Surrogate-model predictions

BeO (P63mc), interstitial Zr diffusion, wurtzite, charge +4 by ML-r2SCAN -> activation energy for migration 2.77 eV
Sc2O3 (Ia-3), La_i(+3), bixbyite by ML-estimated r2SCAN -> migration barrier 2.28 eV